# Properties predicted by machine learning

1. non-crystalline Si28.4Ta7.5O41N23.1: ML-r2SCAN+rVV10 (remark: a learned potential made the glass) formation energy E_f -2.19 eV per atom